Read every value below as a machine-learned estimate of what the stated method would give, not as a calculation or measurement. Some random noise has been added.

The ML-estimated HSE06 data give the pair binding energy (neutral charge states, negative if unbound) for the Zn-on-Si substitution immediately neighbouring Ga occupying one Si site in SiGe (F-43m) as 0.5 eV.
The ML-estimated HSE06 number for the neutral-interstitial binding energy of the Zr interstitial added to the dopant-decorated vacancy Be2V in germanium is 3.10 eV.
ML-estimated HSE06 predicts the neutral-pair binding energy for the first-neighbour pair formed by Cl occupying one Ge site and Cr at a site normally held by Ge in germanium to be about 2.0 eV.
With exchange and correlation described by ML-estimated HSE06, the pairwise binding energy for Mn substituting for Ge as a nearest neighbour of substitutional Au on the Si site in SiGe, ordered as zinc blende (the real alloy is random) (remark: all defects neutral) is about 1.0 eV.
ML-estimated HSE06 | the nearest-neighbour configuration of an interstitial Zn atom and the Zr-on-Ge substitution in germanium | pair stabilization energy (energy saved by combining two neutral defects into a neutral complex) | about 3.0 eV
The table lists the ML-estimated HSE06 pair binding strength (energy by which the neutral pair lies below its separate neutral constituents) for a single Cu atom replacing Si directly beside Ge substituting for Si in silicon as -0.1 eV.
Based on ML-estimated HSE06, the pair binding strength (energy by which the neutral pair lies below its separate neutral constituents) for silicon with one C atom in place of a host Si atom sitting right next to interstitial Sc is estimated at about 0.57 eV.
The ML-estimated HSE06 prediction for the defect-pair binding energy (all species neutral, positive for attraction) of Co on the Si sublattice and one Mn atom in place of a host Si atom in adjacent positions in the SiGe, ordered as zinc blende (the real alloy is random) lattice is 0.36 eV.
If ML-estimated HSE06 is used for an interstitial Na atom trapped by a vacancy with three Si on neighbouring lattice sites in germanium, the resulting trapping energy (energy released when the neutral cluster binds one more neutral interstitial) is 1.4 eV.
Within ML-estimated HSE06, the defect binding energy (pair and separate parts all uncharged, positive means bound) for a pair of adjacent defects in Si (Fd-3m) comprising Mn on a host lattice site and O substituting for Si comes to 1.48 eV.
The ML-estimated HSE06 functional places the interstitial binding energy (relative to the existing neutral cluster and a distant neutral interstitial, positive if bound) for the defect in Si (Fd-3m) made by adding one Na atom in an interstitial position to the dopant-decorated vacancy GeV at 2.57 eV.
ML-estimated HSE06 | germanium containing the Ti interstitial attached to a dopant-vacancy complex of composition SeV | trap binding energy (last interstitial only, all species neutral, positive if trapped) | about 2.9 eV
If ML-estimated HSE06 is used for Na occupying one Ge site and Na substituting for Si side by side in SiGe, ordered as zinc blende (the real alloy is random), the resulting pair binding strength (energy by which the neutral pair lies below its separate neutral constituents) is 2.86 eV.
In the case of one Sc atom in an interstitial position held at a vacancy whose nearest neighbours include one Sn in Si (Fd-3m), the trapping energy (energy released when the neutral cluster binds one more neutral interstitial) from ML-estimated HSE06 is about 2.4 eV.
ML-estimated HSE06 binding energy (energy released when two neutral defects form a neutral pair) for the Br-on-Si substitution immediately neighbouring interstitial Co in silicon: 1.61 eV.
Checked the ML-estimated HSE06 interstitial-to-cluster binding energy for an interstitial Pt atom attached to a dopant-vacancy complex of composition N2V in Ge (Fd-3m) (remark: all defects neutral) and got 3.1 eV.
Next is the complex formed when C at an interstitial site joins a monovacancy with two Si substituted in its first shell in Ge, where ML-estimated HSE06 puts the neutral-interstitial binding energy at 5.11 eV.
